These notes report only estimates from a machine-learned model of what the named methods would give, not calculations or measurements. Some random noise has been added.

The surrogate HSE06 prediction for the binding energy (cost of moving the two defects far apart, all species neutral) of germanium containing substitutional Ag on the Ge site and Se on a host lattice site as nearest neighbours is 1.9 eV.
Surrogate r2SCAN predicts the segregation energy per atom (most stable interface position minus a position inside the semiconductor) for N at a site normally held by Si at the ScRh (relaxed from COD 2310892)/Si(001) interface (remark: an idealized interface) to be -2.83 eV.
Our surrogate r2SCAN estimate of the interfacial dopant segregation energy for the O_i defect at the Si(110) face beneath a layer of NiGe (remark: an idealized interface) is about -0.6 eV.
As for a single Zr interstitial immediately neighbouring substitutional Se on the Sb site in zinc-blende GaSb, the neutral complex binding energy with surrogate HSE06 comes out at 0.6 eV.
For one Ag atom in an interstitial position as a nearest neighbour of the Ag interstitial in Ge (Fd-3m) (remark: all defects neutral), we find the surrogate HSE06 defect-pair binding energy to be about 0.8 eV.
Applied to Nb on the Ge sublattice paired with Pt at an interstitial site at nearest-neighbour distance in SiGe, ordered as zinc blende (the real alloy is random), surrogate HSE06 gives the neutral-state binding energy as 2.8 eV.
The predicted defect-defect binding energy for the 1NN complex of one H atom in an interstitial position with Br occupying one O site in La2O3 (P-3m1) (remark: all defects neutral), using surrogate HSE06, is about -0.20 eV.
We consider a pair of adjacent defects in SiGe, ordered as zinc blende (the real alloy is random) comprising a single Ru atom replacing Si and Ag occupying one Si site, for which the surrogate HSE06 binding energy (drop in energy from two distant neutral defects to one neutral pair) is 0.1 eV.
The short answer is that the surrogate r2SCAN interfacial work of separation for the Hf(0001)/anti-CdI2-type Ta2C(01-11) junction incorporating F at 0.42 monolayer coverage (remark: not checked against measurements) is about 2.0 J/m².
Property: attachment energy (one extra neutral interstitial joining a neutral cluster, positive if bound); system: Co at an interstitial site added to the B3V cluster in Ge; surrogate HSE06 value: 3.3 eV.
Density functional theory with surrogate HSE06 puts the neutral-interstitial binding energy for an interstitial Ni atom added to a vacancy whose nearest neighbours include four Se in Si (Fd-3m) at 0.98 eV.
For the defect-pair binding energy of a pair of adjacent defects in germanium comprising an extra Fe atom between lattice sites and Zr at an interstitial site (remark: all defects neutral), surrogate HSE06 yields 2.0 eV.
The entry for the complex formed when the Cl_i defect joins a monovacancy with one Bi substituted in its first shell in Si (Fd-3m) records the surrogate HSE06 incremental binding energy (separate cluster and interstitial minus the combined complex, all neutral) as 3.12 eV.
For the first-neighbour pair formed by interstitial O and an extra O atom between lattice sites in ZrSiO4 (I41/amd), surrogate HSE06 gives the pair binding energy (energy of the isolated neutral defects minus that of the neutral pair) as about 0.7 eV.
The surrogate r2SCAN+rVV10 value of the work of separation (relaxed, with the impurity staying on whichever surface gives the lower energy) for the Sn(100)/scheelite-type HfGeO4(001) junction incorporating S at a dose of 8.5e14 cm^-2 (remark: this method failed a lab check: a work of adhesion's change between two substrates) is about 0.3 J/m2.
The relaxed film-substrate work of separation that surrogate r2SCAN assigns to the Zn(0001)-on-W-ended WC(0001) (tungsten carbide structure) interface carrying B impurities at 2.0e14 cm⁻² (remark: not checked against measurements) is 2.9 J/m².
In the surrogate HSE06 description of zinc-blende GaSb containing an interstitial Hf atom and one Ta atom in place of a host Ga atom as nearest neighbours, the neutral-pair binding energy is 1.49 eV.
If surrogate HSE06 is used for BN (P63/mmc) with the Cl interstitial sitting right next to a single Co interstitial, the resulting pair dissociation energy (energy needed to split the neutral pair into isolated neutral defects) is 4.12 eV.
